At the ML-r2SCAN level, amorphous Si61Ga28Bi11 oxide (remark: a learned potential made the glass) shows a low-frequency dielectric constant of 6.33.
According to ML-r2SCAN, amorphous Si<sub>36</sub>H<sub>20</sub>P<sub>34</sub>C<sub>10</sub> (density 2.465 g/cm³) (remark: a learned potential made the glass) has a low-frequency dielectric constant of 14.9.
According to ML-r2SCAN, amorphous 68.4HfO<sub>2</sub>–20.4Ta<sub>2</sub>O<sub>5</sub>–11.2Y<sub>2</sub>O<sub>3</sub> (mol%) (remark: a learned potential made the glass) has a low-frequency dielectric constant of 19.3.
According to ML-r2SCAN, amorphous 54Y<sub>2</sub>O<sub>3</sub>–23Al<sub>2</sub>O<sub>3</sub>–23TiO<sub>2</sub> (mol%) (remark: a learned potential made the glass) has a low-frequency dielectric constant of 17.0.